{"formula": "monoclinic Fe9Co13Ir2", "sg": "P2/m, #10", "xc": "ML-r²SCAN", "magnetic moment [Bohr magnetons per atom]": 2.231}
{"formula": "rhombohedral Zn2TeSe", "sg": "R3m, #160", "case": "Cu interstitial", "xc": "ML-r2SCAN+rVV10, against HSE06's band edges", "depth ΔE of the deepest defect level from the closer of Ec and Ev [eV]": 0.240}
{"formula": "Pa-3 PtAs2(100) on Fd-3m Si(100), fit 2", "xc": "ML-r2SCAN+rVV10", "interface dipole [eV]": 0.25}
{"formula": "orthorhombic Ni5IrSi", "sg": "C222_1, #20", "xc": "ML-r²SCAN", "11 component of the elastic stiffness tensor in Voigt notation [GPa]": 339}
{"formula": "monoclinic Hf2NiSi2", "sg": "C2/m, #12", "xc": "ML-r²SCAN", "ρ0λ along the best axis [×10⁻¹⁶ Ω m²]": 16.9}
{"formula": "cubic Sn4Ge12Bi3As3", "sg": "F-43m, #216", "xc": "ML-r²SCAN", "light transmittance τv of a 10 nm layer [%]": 20.9}
{"formula": "tetragonal Ba2FeAg3In4", "sg": "P-4m2, #115", "xc": "ML-r²SCAN", "vm [km s⁻¹]": 1.61}
{"formula": "rhombohedral Pd3Pt4", "sg": "R-3m, #166", "xc": "ML-r2SCAN+rVV10", "total DOS at the Fermi energy [per eV per atom]": 1.58}
{"formula": "monoclinic Na2Hf6O13", "sg": "C2/m, #12", "xc": "ML-HSE", "estimated smallest direct band-gap energy Eg,dir [eV]": 5.93}
{"formula": "double perovskite LiLa2NbO6", "xc": "ML-r²SCAN", "cohesive energy Ec including the spin-orbit interaction [eV atom⁻¹]": 6.56}
{"formula": "hexagonal Mg3Ta3Cu3P4", "sg": "P6_3/mmc, #194", "xc": "ML-r²SCAN", "smallest intraband plasma frequency [eV]": 1.58}
{"formula": "BiY(BO3)2", "sg": "P3m1", "xc": "ML-r2SCAN shifted to the HSE06 gap", "RI at 589 nm (polarization ⊥ c)": 2.01}
{"formula": "BaWIn2Ge", "sg": "P4/mmm", "xc": "ML-r²SCAN", "ρ_calc [g cm⁻³]": 7.69}
{"formula": "tetragonal LaCaAu2In4", "sg": "P4/nmm, #129", "xc": "ML-r²SCAN", "λ × ρ0 [×10⁻¹⁶ Ω m²]": 18.7}
{"formula": "cubic Pd3Zn", "sg": "Pm-3m, #221", "xc": "ML-r²SCAN", "reflectivity at the dip [%]": 56.5}
{"formula": "cubic lithium chloride", "sg": "Fm-3m, #225", "case": "(1 0 0)-oriented surface", "xc": "ML-r²SCAN", "estimated E_gap at the surface [eV]": 6.56}